Compound  Space group  Case  Functional  Remark  Result
LaPd₂Zn₅(013) surface  No. 71  -  ML-DFT-r2SCAN  -  surface energy 1.07 J/m²
Ge2NiGa  Pmn21  -  ML-DFT-r2SCAN  -  shear modulus 50 GPa
F₁₁Ga₃N₂O₂(010) surface  No. 2  -  ML-DFT-r2SCAN  -  surface energy 0.40 J/m²
B₃Ba₃O₉Y(314̄2) surface  No. 148  from the bulk band edges  ML-DFT-r2SCAN  -  ionization potential 5.68 eV
KO₅Sc₃(012) surface  No. 11  -  ML-DFT-r2SCAN  -  ionization potential 5.11 eV
MoSi62Sb  R3m  -  ML-DFT-r2SCAN  -  mean linear thermal expansion at 300 K 3.7 ppm/K
GeS₁₀Si₄Ti₂  No. 5  -  ML-DFT-HSE06  -  estimated band gap 1.30 eV
glassy indium-tellurium-selenium-sulfur (15 at.% In, 49 at.% Te, 16 at.% Se and 20 at.% S)  -  -  ML-DFT-r2SCAN  a learned potential made the glass  static dielectric constant 26.7
BBa₂CuO₅(101̄2) surface  No. 176  -  ML-DFT-r2SCAN  -  surface energy 0.69 J/m²
C22H16N2O12  P-1  -  ML-DFT-HSE06  -  estimated band gap 3.40 eV
strontium tellurate (SrTeO₄)  No. 14  (010) surface plane  ML-DFT-r2SCAN  -  ionization potential 6.16 eV
Ag₃O₄PdY(101̄) surface  No. 2  -  ML-DFT-r2SCAN  -  surface energy 0.84 J/m²
MgBe2Se3  Cc  Be vacancy, in the growth that favours it most  ML-r2SCAN+rVV10 with HSE06 band edges  further charges may be stable  formation energy with Fermi level in mid gap 0.84 eV
Ca₂LaN₄Nb  No. 31  -  ML-DFT-r2SCAN  -  static permittivity 13.5
ClGaSb  No. 166  -  ML-r2SCAN+rVV10  -  energy of formation -0.66 eV per atom
CoNiSb(110) surface  No. 216  -  ML-DFT-r2SCAN  -  work function 4.64 eV